These calculated values have been blurred a little, so none is exact

formula	space group	system	method	remark	result
ordered Hf0.5Zr0.5O2	Pc	strontium–titanium defect pair (SrHf–TiHf), an ordered alloy	approximate HSE06	the host may rearrange around Sr_Hf–Ti_Hf(+1); a lower state of Sr_Hf–Ti_Hf(+1) may be missing; the host may rearrange around Sr_Hf(+1)	complex binding energy (> 0 is attractive) for (Sr_Hf–Ti_Hf)^{+} formed from Sr_Hf^{+} + Ti_Hf^{0} 0.73 eV
elemental silicon-I	-	aluminum–sulfur defect pair (AlSi–SSi)	approximate HSE06	-	complex binding energy (> 0 is attractive) for Fermi energy at the valence band edge 1.63 eV
wurtzite aluminium nitride	P63mc	sulfur–zinc defect pair (SN–ZnAl)	approximate HSE06	-	complex binding energy (> 0 is attractive) for neutral pair from neutral constituents 5.64 eV
3C-SiC	F-43m	Al on Si's site next to a vacancy of Si	approximate HSE06	Al_Si–v_Si(-1) can rearrange into a lower defect; Al_Si–v_Si can rearrange into a lower defect; v_Si can rearrange into a lower defect	complex binding energy (> 0 is attractive) for Fermi energy at mid-gap -0.16 eV
monoclinic zirconium(IV) oxide	-	germanium–vacancy defect pair (GeZr–VZr)	approximate HSE06	the host may rearrange around Ge_Zr–v_Zr(-2); the host may rearrange around v_Zr(-2); v_Zr can rearrange into a lower defect	complex binding energy (> 0 is attractive) for (Ge_Zr–V_Zr)^{2-} formed from Ge_Zr^{0} + V_Zr^{2-} 0.95 eV
C-type scandium sesquioxide	-	vacancy–hydrogen defect pair (V_O–H_i)	approximate HSE06	the atom fills the vacancy	complex binding energy (> 0 is attractive) for Fermi energy at mid-gap 0.97 eV
theta-Al2O3	C2/m	Mg on Al's site next to Si on Al's site	approximate HSE06	-	complex binding energy (> 0 is attractive) for (Mg_Al–Si_Al)^{2-} formed from Mg_Al^{-} + Si_Al^{-} 0.17 eV
monoclinic hafnium(IV) oxide	P21/c	zirconium–copper defect pair (Zr_Hf–Cu_i)	approximate HSE06	-	complex binding energy (> 0 is attractive) for (Zr_Hf–Cu_i)^{2+} formed from Zr_Hf^{0} + Cu_i^{2+} 0.05 eV
wurtzite gallium mononitride	-	lithium–oxygen defect pair (LiGa–ON)	approximate HSE06	-	complex binding energy (> 0 is attractive) for Fermi energy at the conduction band edge 1.6 eV
beta-Si3N4	P63/m	C on Si's site next to C on Si's site	approximate HSE06	-	complex binding energy (> 0 is attractive) for (C_Si–C_Si)^{2-} formed from C_Si^{2-} + C_Si^{0} 2.25 eV
rhombohedral perovskite lanthanum aluminium oxide	-	hafnium–vacancy defect pair (HfAl–VLa)	approximate HSE06	-	complex binding energy (> 0 is attractive) for (Hf_Al–V_La)^{2-} formed from Hf_Al^{+} + V_La^{3-} 0.46 eV
bixbyite diindium trioxide	-	gallium–zirconium defect pair (GaIn–ZrIn)	approximate HSE06	-	complex binding energy (> 0 is attractive) for (Ga_In–Zr_In)^{+} formed from Ga_In^{0} + Zr_In^{+} 0.87 eV
α-quartz silicon(IV) oxide	P3221	hafnium–fluorine defect pair (Hf_Si–F_i)	approximate HSE06	the host may rearrange around Hf_Si–F_i(0); Hf_Si–F_i can rearrange into a lower defect; F_i can rearrange into a lower defect	complex binding energy (> 0 is attractive) for (Hf_Si–F_i)^{0} formed from Hf_Si^{0} + F_i^{0} 0.99 eV
diamond-cubic germanium	-	indium-vacancy complex (InGe–VGe)	approximate HSE06	-	complex binding energy (> 0 is attractive) for neutral pair from neutral constituents 1.67 eV
zinc-blende gallium monoarsenide	F-43m	beryllium–sulfur defect pair (BeGa–SAs)	approximate HSE06	-	complex binding energy (> 0 is attractive) for Fermi energy at mid-gap 0.48 eV
monoclinic gallium sesquioxide	-	beryllium–vacancy defect pair (BeGa–VO)	approximate HSE06	-	complex binding energy (> 0 is attractive) for Fermi energy at the conduction band edge 0.3 eV
alpha-tin(II) oxide	-	sodium–yttrium defect pair (NaSn–YSn)	approximate HSE06	-	complex binding energy (> 0 is attractive) for (Na_Sn–Y_Sn)^{0} formed from Na_Sn^{-} + Y_Sn^{+} 0.58 eV
C (carbon)	Fd-3m	boron-vacancy complex (BC–VC)	approximate HSE06	-	complex binding energy (> 0 is attractive) for (B_C–V_C)^{0} formed from B_C^{-} + V_C^{+} 2.79 eV
rutile tin(IV) oxide	-	zinc–vacancy defect pair (ZnSn–VO)	approximate HSE06	-	complex binding energy (> 0 is attractive) for (Zn_Sn–V_O)^{0} formed from Zn_Sn^{2-} + V_O^{2+} 2.62 eV
wurtzite zinc monoxide	P63mc	aluminum–lithium defect pair (AlZn–LiZn)	approximate HSE06	Li_Zn probably holds its hole too weakly here	complex binding energy (> 0 is attractive) for Fermi energy at the conduction band edge 0.41 eV
cubic yttrium sesquioxide	-	hafnium–vacancy defect pair (HfY–VY)	approximate HSE06	-	complex binding energy (> 0 is attractive) for Fermi energy at the conduction band edge -0.09 eV
h-boron nitride	P63/mmc	aluminum–boron defect pair (AlB–BN)	approximate HSE06	-	complex binding energy (> 0 is attractive) for (Al_B–B_N)^{-} formed from Al_B^{0} + B_N^{-} 0.29 eV
wurtzite BeO	P63mc	vacancy of Be next to a vacancy of O	approximate HSE06	-	complex binding energy (> 0 is attractive) for (V_Be–V_O)^{2+} formed from V_Be^{0} + V_O^{2+} 1.61 eV
zinc-blende gallium monophosphide	F-43m	sulfur–tellurium defect pair (SP–TeP)	approximate HSE06	the host may rearrange around S_P–Te_P(0)	complex binding energy (> 0 is attractive) for (S_P–Te_P)^{0} formed from S_P^{+} + Te_P^{+} + 2 e⁻ 0.81 eV
zinc-blende indium monophosphide	-	carbon–phosphorus defect pair (CP–PIn)	approximate HSE06	-	complex binding energy (> 0 is attractive) for Fermi energy at the conduction band edge 0.71 eV
2H-tungsten(IV) selenide	-	nitrogen–vacancy defect pair (NSe–VW)	approximate HSE06	-	complex binding energy (> 0 is attractive) for (N_Se–V_W)^{2-} formed from N_Se^{-} + V_W^{-} -0.72 eV
hafnon (hafnium(IV) silicate)	-	boron–hydrogen defect pair (B_Si–H_i)	approximate HSE06	-	complex binding energy (> 0 is attractive) for neutral pair from neutral constituents 6.29 eV
ZnTe	F-43m	P on Te's site next to a vacancy of Te	approximate HSE06	the host may rearrange around P_Te–v_Te(-1); P_Te–v_Te can rearrange into a lower defect; v_Te can rearrange into a lower defect	complex binding energy (> 0 is attractive) for Fermi energy at the conduction band edge -0.11 eV
InGaZnO4 (indium gallium zinc oxide)	P2/m	aluminum–lithium defect pair (AlZn–LiZn), an ordered alloy	approximate HSE06	-	complex binding energy (> 0 is attractive) for neutral pair from neutral constituents 2.5 eV